# Surrogate-model predictions for real and hypothetical materials

ML-HSE06 + SOC gives the Al0.75Ga0.25As0.9375P0.0625/GeSn (12.5% Sn) heterojunction on a (001) GaAs substrate (remark: this method failed a lab check) a hole barrier from the first layer into the second of -1.34 eV.
ML-r²SCAN+rVV10 predicts that the Ti2CCl2/single-layer InSe contact has a unrelaxed work of separation of 0.22 J/m².
ML-r²SCAN+rVV10 predicts that Pt(001) on Ti2N(111) (anti-rutile structure) (remark: this method failed a lab check) has a work of separation of 4.70 J/m².
ML-r²SCAN+rVV10 gives Cmcm ScSi(111) on P-6m2 WC(10-10) (remark: this method failed a lab check) a work of separation of 3.51 J/m².
ML-r²SCAN+rVV10 gives the (133) face of NiMn5 [Cmmm] a work function of 4.24 eV.
ML-r²SCAN+rVV10 predicts that the NiAl(110)/HfN(110) interface (remark: this method failed a lab check) has a work of separation of 3.10 J/m².
ML-r²SCAN+rVV10 predicts that Nb3SBr3Cl4 [P3m1] has an estimated band gap of 1.01 eV.
ML-r2SCAN meta-GGA gives the (110) face of CsTlSbF5 [Cmcm] a surface energy of 0.15 J/m2.
ML-r²SCAN+rVV10 with HSE06 band edges predicts that I-42d CuGaTe2(110) on I-42d CuInSe2(110) has a valence offset (film less substrate) of 0.41 eV.
ML-r2SCAN meta-GGA predicts that the (210) face of Sr3LaIn4NiIr3 [Pnma] has a surface energy of 0.87 J/m2.
ML-r2SCAN meta-GGA gives Rb5AuO2(OH)2 [P21] a formation energy of -1.20 eV/atom.
ML-r2SCAN meta-GGA predicts that the Ga2AsSb(110)–ScPd2Ga interface has an interface energy of 0.46 J/m².